Surrogate-model predictions

Compound & Method & Remark & Result \\
\hline
MAX-phase Ti2AlN (10-10)/orthorhombic GeS (100) interface & ML-predicted r2SCAN+rVV10 & this method failed a lab check: work of separation & work of interfacial separation 0.88 J/m² \\
L12 CuAu3 (100)/fcc Th (100) interface & ML-predicted r2SCAN+rVV10 & - & work of interfacial separation 3.31 J/m² \\
Nb (110)/BeAl2O4 (101) & ML-predicted r2SCAN+rVV10 & this method failed a lab check: a work of adhesion's change between two substrates & work of separation (WoS) 2.08 J/m² \\
Fm-3m Al(100) on Fm-3m Rh(110) & ML-predicted r2SCAN+rVV10 & - & work of interfacial separation 4.95 J/m² \\